Machine-learning estimates, not calculations

With ML-r2SCAN+rVV10, we obtain for TaP (103) [I41md] on Ca2Ge (001) [Pnma] (remark: this method failed a lab check: work of separation) a work of separation W_sep of 1.84 J/m2.
Calculations on Zr3Te (110) [I-4] on TaGe2 (10-10) [P6222] with ML-r2SCAN+rVV10 yield a work of separation W_sep of 4.08 J/m2.
Calculations on Ni3Se2 (11-20) [R32] on CsCl (110) [Pm-3m] with ML-r2SCAN+rVV10 (remark: this method failed a lab check: work of separation) yield a work of separation W_sep of 0.96 J/m2.
Calculations on P63/mmc Ru(10-11) on R-3m Ba3P2O8(0001) with ML-r2SCAN+rVV10 (remark: this method failed a lab check: work of separation) yield a work of separation W_sep of 0.78 J/m2.
With ML-r2SCAN+rVV10, we obtain for ZnGeN2 (100) [Pna21] on TiO2 (110) [P42/mnm] a work of separation W_sep of 1.4 J/m2.
Calculations on P42/mnm RuO2(110) on Fd-3m ScNi2(110) with ML-r2SCAN+rVV10 yield a work of separation W_sep of 4.26 J/m2.
With ML-r2SCAN+rVV10, we obtain for TbZn (100) [Pm-3m] on Ta5Si3 (110) [I4/mcm] a work of separation W_sep of 3.62 J/m2.
Calculations on Mg (10-10) [P63/mmc] on TbHg (100) [Pm-3m] with ML-r2SCAN+rVV10 yield a work of separation W_sep of 1.74 J/m2.
Calculations on LiPb (01-12) [R-3m] on Os (10-11) [P63/mmc] with ML-r2SCAN+rVV10 yield a work of separation W_sep of 2.82 J/m2.
With ML-r2SCAN+rVV10, we obtain for Ir2Si (100) [Pnma] on LaCuO2 (01-12) [R-3m] (remark: this method failed a lab check: work of separation) a work of separation W_sep of 1.79 J/m2.
Calculations on YPt3 (100) [Pm-3m] on ScAlO3 (001) [Pnma] with ML-r2SCAN+rVV10 (remark: this method failed a lab check: work of separation) yield a work of separation W_sep of 1.56 J/m2.
With ML-r2SCAN+rVV10, we obtain for CuMnAs (001) [P4/nmm] on Cu2GeSe3 (010) [Cc] (remark: this method failed a lab check: work of separation) a work of separation W_sep of 1.79 J/m2.
Calculations on Rh(001) on Y2Si2O7(110) (thortveitite structure) with ML-r2SCAN+rVV10 (remark: this method failed a lab check: a work of adhesion's change between two substrates) yield a work of separation W_sep of 1.34 J/m2.
Calculations on P63/m Nb3Te4(10-10) on Pca21 ZrO2(100) with ML-r2SCAN+rVV10 (remark: this method failed a lab check: work of separation) yield a work of separation W_sep of 1.19 J/m2.
With ML-r2SCAN+rVV10, we obtain for I41/amd YSi2(103) on R-3m GeSb2Te4(0001) (remark: this method failed a lab check: work of separation) a work of separation W_sep of 0.48 J/m2.
Calculations on TaC (100) [Fm-3m] on TiO2 (110) [P42/mnm] with ML-r2SCAN+rVV10 (remark: this method failed a lab check: work of separation) yield a work of separation W_sep of 0.9 J/m2.